| Crystal | Method | Remark | CBM of the second layer relative to the first layer [eV] |
|---|---|---|---|
| interface of β-Al₀.₇₅In₀.₂₅GaO₃ with β-Al₁.₅In₀.₅O₃ on β-Ga₂O₃(010) | an ML model of a dielectric-dependent hybrid + spin-orbit coupling | this method failed a lab check | 0.30 |
| interface of YInO₃ with Sr₀.₅Pb₀.₅ZrO₃ on PbHfO₃(001) | an ML model of a dielectric-dependent hybrid + spin-orbit coupling | this method failed a lab check | 0.22 |
| interface of Y₀.₅Bi₀.₅LuO₃ with PbHf₀.₅Ti₀.₅O₃ on KNbO₃(001) | an ML model of a dielectric-dependent hybrid + spin-orbit coupling | this method failed a lab check | -1.26 |
| K0.5Na0.5TaO3/Ba0.5Pb0.5TiO3 on SrHfO3(001) | an ML model of a dielectric-dependent hybrid + spin-orbit coupling | this method failed a lab check | -0.39 |
| interface of β-Al₁.₅In₀.₅O₃ with β-Ga₂O₃ on β-Al₁.₂₅In₀.₂₅Ga₀.₅O₃(010) | an ML model of a dielectric-dependent hybrid + spin-orbit coupling | this method failed a lab check | -0.80 |
| SrZr0.25Sn0.75O3/La0.5Y0.5LuO3 on PbZr0.25Ti0.75O3(001) | an ML model of a dielectric-dependent hybrid + spin-orbit coupling | this method failed a lab check | 2.17 |
| interface of BiSc₀.₇₅In₀.₂₅O₃ with NaSbO₃ on LaAl₀.₅Y₀.₅O₃(001) | an ML model of a dielectric-dependent hybrid + spin-orbit coupling | this method failed a lab check | -1.98 |
| interface of SrSn₀.₂₅Ti₀.₇₅O₃ with La₀.₅Bi₀.₅ScO₃ on BaHf₀.₂₅Ti₀.₇₅O₃(001) | an ML model of a dielectric-dependent hybrid + spin-orbit coupling | this method failed a lab check | 0.94 |
| interface of Ba₀.₅Pb₀.₅TiO₃ with YScO₃ on Ba₀.₅Pb₀.₅TiO₃(001) | an ML model of a dielectric-dependent hybrid + spin-orbit coupling | this method failed a lab check | 3.29 |
| interface of LaScO₃ with KTaO₃ on Y₀.₅Bi₀.₅LuO₃(001) | an ML model of a dielectric-dependent hybrid + spin-orbit coupling | this method failed a lab check | -2.47 |
| interface of Ba₀.₅Pb₀.₅SnO₃ with KTaO₃ on BaZrO₃(001) | an ML model of a dielectric-dependent hybrid + spin-orbit coupling | this method failed a lab check | 0.62 |
| interface of β-In₀.₂₅Ga₁.₇₅O₃ with β-AlGaO₃ on β-In₀.₇₅Ga₁.₂₅O₃(010) | an ML model of a dielectric-dependent hybrid + spin-orbit coupling | this method failed a lab check | 1.08 |
| interface of β-AlGaO₃ with β-Al₀.₇₅In₀.₅Ga₀.₇₅O₃ on β-Al₀.₅Ga₁.₅O₃(010) | an ML model of a dielectric-dependent hybrid + spin-orbit coupling | this method failed a lab check | -1.24 |
| interface of β-Al₁.₂₅Ga₀.₇₅O₃ with β-Al₁.₅In₀.₅O₃ on β-Al₀.₂₅In₀.₅Ga₁.₂₅O₃(001) | an ML model of a dielectric-dependent hybrid + spin-orbit coupling | this method failed a lab check | -0.14 |
| interface of KTaO₃ with Y₀.₅Bi₀.₅ScO₃ on GdScO₃(001) | an ML model of a dielectric-dependent hybrid + spin-orbit coupling | this method failed a lab check | 1.42 |
| interface of β-Ga₂O₃ with β-Al₁.₂₅Ga₀.₇₅O₃ on β-Ga₂O₃(001) | an ML model of a dielectric-dependent hybrid + spin-orbit coupling | this method failed a lab check | 1.09 |
| interface of Ca₀.₅Pb₀.₅SnO₃ with Ba₀.₅Sr₀.₅ZrO₃ on LaGa₀.₂₅Sc₀.₇₅O₃(001) | an ML model of a dielectric-dependent hybrid + spin-orbit coupling | this method failed a lab check | 1.04 |
| interface of β-In₀.₅Ga₁.₅O₃ with β-Al₁.₅Ga₀.₅O₃ on β-Ga₂O₃(010) | an ML model of a dielectric-dependent hybrid + spin-orbit coupling | this method failed a lab check | 1.95 |
| interface of AlGa₀.₇₅Sc₀.₂₅O₃ with Ba₀.₅Pb₀.₅TiO₃ on SrZr₀.₅Ti₀.₅O₃(001) | an ML model of a dielectric-dependent hybrid + spin-orbit coupling | this method failed a lab check | -2.01 |
| CaHf0.5Ti0.5O3/PbSnO3 on BaHf0.25Ti0.75O3(001) | an ML model of a dielectric-dependent hybrid + spin-orbit coupling | this method failed a lab check | -0.88 |
| interface of β-Al₀.₇₅Ga₁.₂₅O₃ with β-Al₀.₂₅In₀.₂₅Ga₁.₅O₃ on β-Al₀.₅In₀.₅GaO₃(010) | an ML model of a dielectric-dependent hybrid + spin-orbit coupling | this method failed a lab check | -0.67 |
| interface of Ba₀.₅Pb₀.₅Hf₀.₂₅Sn₀.₇₅O₃ with Ba₀.₅Pb₀.₅HfO₃ on Sr₀.₅Pb₀.₅Sn₀.₇₅Ti₀.₂₅O₃(001) | an ML model of a dielectric-dependent hybrid + spin-orbit coupling | this method failed a lab check | 0.27 |
| BiGaO3/KTaO3 on LaScO3(001) | an ML model of a dielectric-dependent hybrid + spin-orbit coupling | this method failed a lab check | 0.00 |
| interface of β-Al₀.₂₅In₀.₂₅Ga₁.₅O₃ with β-AlGaO₃ on β-Ga₁.₅Y₀.₅O₃(001) | an ML model of a dielectric-dependent hybrid + spin-orbit coupling | this method failed a lab check | 0.92 |
| KSbO3/PbSnO3 on SrSnO3(001) | an ML model of a dielectric-dependent hybrid + spin-orbit coupling | this method failed a lab check | 2.46 |
| interface of β-AlGaO₃ with β-Al₀.₇₅In₀.₂₅GaO₃ on β-Al₀.₅Ga₁.₅O₃(001) | an ML model of a dielectric-dependent hybrid + spin-orbit coupling | this method failed a lab check | -0.52 |
| YGa0.75Sc0.25O3/LaAl0.75Ga0.25O3 on YGa0.75Sc0.25O3(001) | an ML model of a dielectric-dependent hybrid + spin-orbit coupling | this method failed a lab check | -0.69 |
| CaSn0.5Ge0.5O3/CaTiO3 on SrTiO3(001) | an ML model of a dielectric-dependent hybrid + spin-orbit coupling | this method failed a lab check | -0.19 |
| interface of Y₀.₅Bi₀.₅ScO₃ with YGaO₃ on PbSnO₃(001) | an ML model of a dielectric-dependent hybrid + spin-orbit coupling | this method failed a lab check | 0.46 |
| interface of K₀.₅Ag₀.₅Ta₀.₇₅Nb₀.₂₅O₃ with KTaO₃ on AgNbO₃(001) | an ML model of a dielectric-dependent hybrid + spin-orbit coupling | this method failed a lab check | 0.14 |
| interface of β-In₀.₂₅Ga₁.₇₅O₃ with β-AlIn₀.₂₅Ga₀.₇₅O₃ on β-Al₁.₂₅In₀.₅Ga₀.₂₅O₃(2̄01) | an ML model of a dielectric-dependent hybrid + spin-orbit coupling | this method failed a lab check | 0.63 |
| interface of Sr₀.₅Pb₀.₅HfO₃ with KTaO₃ on La₀.₅Y₀.₅ScO₃(001) | an ML model of a dielectric-dependent hybrid + spin-orbit coupling | this method failed a lab check | -1.24 |